These calculated values have been blurred a little, so none is exact

When a vacancy on the Si sublattice immediately neighbouring one H atom in an interstitial position in alpha-quartz SiO2 in P3221 is calculated with approximate HSE06, the (+1/0) level measured from the valence band maximum is 2.35 eV.

We ran approximate HSE06 on substitutional P on the Ge site as a nearest neighbour of the O interstitial in diamond-cubic Ge in Fd-3m and found that its binding energy evaluated at the conduction band's bottom is 0.47 eV.